Estimates, from a fitted model

# ML-estimated total thermal conductivity [W/(m K)]
aluminum silver bismuth selenide (Al3Ag3Bi2Se9) = 0.39
cadmium zinc telluride (Cd0.57Zn0.43Te) = 2.5
ErSn1.4Ge0.6 (Cmcm) = 19
potassium silver telluride (KAg5Te3) = 0.21
cadmium indium tin phosphide (CdIn2SnP4) = 11
Si2P3Se6 = 2.4
CsNdTi2O6 = 1.7
SrSc2(SO3)4 = 2.3
AsOSbSe2 = 1.0
Pt3Sm4S2O10 = 3.2
Ti0.98Al0.02O2 = 6.7
zinc beryllium selenide (Zn0.91Be0.09Se) = 5.6
Er2O12Te3 = 3.7
lanthanum telluride (La2Te) (I4/mmm) = 6.8
titanium nickel indium silicide (TiNiIn0.9Si0.1) = 3.3
CsPbI2.3Br0.7 = 0.24
InAs0.53Sb0.47 (F-43m) = 9
BaFPbBiS3 = 0.71
Bi2Cs3Br6Cl3 = 0.22
sodium dysprosium gallium oxide (NaDy2GaO5) = 2.6
Cu2GeO3 = 2.6
DySbTe2O = 1.2
Rb0.03K0.97O1.87 = 1.5
beryllium aluminum chromium oxide (BeAl1.98Cr0.02O4) (Pnma) = 29